Estimated by a model fitted to DFT

According to surrogate r2SCAN+rVV10, R-3m Ba3Nb2O8(01-12) on Fm-3m BaO(100) has a work of separation of 0.61 J/m². According to surrogate r2SCAN+rVV10, Fd-3m NdPt2(110) on Pnna BiTaO4(010) (remark: this method failed a lab check: work of separation) has a work of separation of 2.1 J/m². At the surrogate r2SCAN+rVV10 level, a film of orthorhombic YGe(001) on cubic FeCo(110) shows a work of separation of 2.65 J/m². At the surrogate r2SCAN+rVV10 level, a film of cubic Nb3Al2C(100) on hexagonal Nb3Se4(10-10) shows a work of separation of 2.2 J/m². At the surrogate r2SCAN+rVV10 level, Pbcn BiVO4(010) on Pnma LaBO3(101) shows a work of separation of 0.96 J/m². At the surrogate r2SCAN+rVV10 level, the CuPd(110)/Ta-ended ε-Fe2N-type Ta2N(0001) interface (remark: this method has passed no lab check, and failed one on pairs that react) shows a work of separation of 5.05 J/m². According to surrogate r2SCAN+rVV10, a film of CrSi2-type NbGe2(10-10) on orthorhombic LaLuO3(100) (remark: this method failed a lab check: work of separation) has a work of separation of 1.6 J/m². According to surrogate r2SCAN+rVV10, a film of face-centered cubic Rh(100) on cubic Nb3Pt(111) has a work of separation of 5.43 J/m². At the surrogate r2SCAN+rVV10 level, a film of hexagonal NiAs(10-10) on cubic HfRu(110) shows a work of separation of 2.93 J/m². According to surrogate r2SCAN+rVV10, a film of cubic RbBr(100) on orthorhombic BaCl2(100) has a work of separation of 0.32 J/m². According to surrogate r2SCAN+rVV10, a film of orthorhombic HfSi(110) on cubic PdCu3(100) has a work of separation of 3.33 J/m². At the surrogate r2SCAN+rVV10 level, a film of 3C-Ag(100) on orthorhombic Ru4Si3(001) shows a work of separation of 2.35 J/m². According to surrogate r2SCAN+rVV10, a film of WC-type ZrTe(10-11) on zircon-type HfSiO4(101) (remark: this method failed a lab check: work of separation) has a work of separation of 1.8 J/m². According to surrogate r2SCAN+rVV10, a film of Chevrel-phase Mo3Te4(10-11) on cubic antiperovskite Sr3BiN(110) (remark: this method failed a lab check: work of separation) has a work of separation of 0.9 J/m². According to surrogate r2SCAN+rVV10, a film of cubic LaS(100) on hexagonal InGaO3(11-20) (remark: this method failed a lab check: work of separation) has a work of separation of 2.54 J/m². At the surrogate r2SCAN+rVV10 level, a film of orthorhombic Ag2SeO4(011) on cubic RbH(110) shows a work of separation of 1.5 J/m². According to surrogate r2SCAN+rVV10, a film of tetragonal TiGa3(001) on tetragonal ZnGa2S4(100) (remark: this method failed a lab check: work of separation) has a work of separation of 1.37 J/m². At the surrogate r2SCAN+rVV10 level, a film of trigonal HfTe2(0001) on monoclinic PbTi3O7(001) (remark: this method failed a lab check: work of separation) shows a work of separation of 0.46 J/m². According to surrogate r2SCAN+rVV10, a film of hexagonal CrSi2(10-10) on cubic NaBr(100) has a work of separation of 0.72 J/m². At the surrogate r2SCAN+rVV10 level, a film of α-Ti3SiC2(0001) on tetragonal SrTiN2(001) (remark: this method failed a lab check: work of separation) shows a work of separation of 1 J/m². According to surrogate r2SCAN+rVV10, a film of cubic Ba3SnO(100) on cubic CoAl2O4(100) (remark: this method failed a lab check: work of separation) has a work of separation of 2.38 J/m². According to surrogate r2SCAN+rVV10, a film of cubic ScB12(110) on cubic Cu3VS4(110) (remark: this method failed a lab check: work of separation) has a work of separation of 1.77 J/m². According to surrogate r2SCAN+rVV10, a film of monoclinic NbSe3(001) on cubic SrCl2(110) (remark: this method failed a lab check: work of separation) has a work of separation of 0.35 J/m². According to surrogate r2SCAN+rVV10, R3m NiS(11-20) on P63/mmc BaAgP(10-10) (remark: this method failed a lab check: work of separation) has a work of separation of 1.02 J/m².